# Estimates from a network trained on simulations (not calculations)

CdZnTe2 (I-42d), (102) surface; ML-r2SCAN+rVV10; estimated surface bandgap Eg 1.46 eV
CdGa10O16 (R3m, #160), (11-20) surface plane; ML-r²SCAN; estimated surface bandgap Eg 2.20 eV